Estimated by a model fitted to DFT

According to estimated HSE06, a defect pair of interstitial Fe and interstitial vanadium in Si-I has a pairing energy (energy released on pairing) for Feᵢ⁰ + vanadiumᵢ¹⁺ → (Feᵢ-vanadiumᵢ)¹⁺ of 0.66 eV. According to estimated HSE06, a defect pair of Ga-site Al and interstitial N in InGaZnO₄ (P2/m) (ordered alloy phase) has a pairing energy (energy released on pairing) for Al_Ga⁰ + Nᵢ¹⁺ → (Al_Ga-Nᵢ)¹⁺ of 0.2 eV. At the estimated HSE06 level, a defect pair of O-site P and Zr-site Si in baddeleyite (ZrO₂) shows a pairing energy (energy released on pairing) for neutral defects of 1.66 eV. At the ML-HSE06 level, a defect pair of Si-site Nb and Si-site Zn in α-quartz SiO₂ shows a pairing energy (energy released on pairing) for Fermi energy at the valence band edge of 0.39 eV. At the ML-estimated HSE06 level, Ba on Ga's site next to Mo on Ga's site in beta-Ga2O3 (C2/m) shows a pairing energy (energy released on pairing) for Ba_Ga¹⁻ + Mo_Ga³⁺ → (Ba_Ga-Mo_Ga)²⁺ of 1.29 eV. At the ML-HSE06 level, Se on O's site next to interstitial Fe in α-Al2O3 (R-3c) shows a pairing energy (energy released on pairing) for Se_O⁰ + Feᵢ⁰ → (Se_O-Feᵢ)⁰ of 0.38 eV. According to ML-HSE06, a defect pair of O-site F and Hf-site Zn in ordered Hf₀.₅Zr₀.₅O₂ (Pc) (ordered alloy phase) has a pairing energy (energy released on pairing) for neutral defects of 4.85 eV. According to ML-HSE06, a defect pair of Hf-site La and Hf-site Li in m-HfO₂ has a pairing energy (energy released on pairing) for neutral defects of 1.52 eV. At the estimated HSE06 level, a defect pair of S-site N and interstitial Cr in 2H-WS₂ (P6₃/mmc) shows a pairing energy (energy released on pairing) for N_S¹⁻ + Crᵢ²⁺ → (N_S-Crᵢ)¹⁺ of 1.52 eV. At the ML-HSE06 level, Li on Si's site next to interstitial Ni in ZrSiO4 (I41/amd) shows a pairing energy (energy released on pairing) for Li_Si³⁻ + Niᵢ⁰ → (Li_Si-Niᵢ)³⁻ of 0.78 eV. According to estimated HSE06, La on Al's site next to Zr on Al's site in wurtzite AlN (P63mc) has a pairing energy (energy released on pairing) for La_Al¹⁺ + Zr_Al¹⁺ → (La_Al-Zr_Al)²⁺ of -0.22 eV. According to ML-estimated HSE06, a defect pair of O-site P and interstitial Na in anatase TiO₂ has a pairing energy (energy released on pairing) for P_O⁵⁺ + Naᵢ¹⁺ → (P_O-Naᵢ)⁶⁺ of -0.27 eV. At the estimated HSE06 level, a defect pair of Si-site Be and Si-site Ge in 3C-SiC (F4̄3m) shows a pairing energy (energy released on pairing) for Be_Si⁰ + Ge_Si⁰ → (Be_Si-Ge_Si)⁰ of -0.04 eV. According to surrogate HSE06, a defect pair of N-site F and B-site Fe in h-BN has a pairing energy (energy released on pairing) for F_N¹⁺ + Fe_B⁰ → (F_N-Fe_B)¹⁺ of 3.59 eV. According to ML-estimated HSE06, S on N's site next to interstitial Li in wurtzite GaN (P63mc) has a pairing energy (energy released on pairing) for Fermi energy at mid-gap of -0.42 eV. According to ML-HSE06, a defect pair of Sn-site In and Sn-site Y in rutile SnO₂ (P4₂/mnm) has a pairing energy (energy released on pairing) for In_Sn⁰ + Y_Sn⁰ → (In_Sn-Y_Sn)⁰ of 0.72 eV.